Machine-learning estimates for real and hypothetical materials (not simulated directly):

| crystal | space group | method | predicted band-gap energy [eV] |
|---|---|---|---|
| In2Cs3BTe2S4 | #15 | ML-r²SCAN+rVV10 | 2.28 |